Calculated results with some random noise added

formula	system	theory	remark	association energy (energy cost of separating the pair) for N_O⁻ + F_i⁻ -> (N_O–F_i)²⁻ [eV]
monoclinic HfO2	F_i-N_O pair	approximate HSE06	N_O–F_i can rearrange into a lower defect; F_i can rearrange into a lower defect	0.02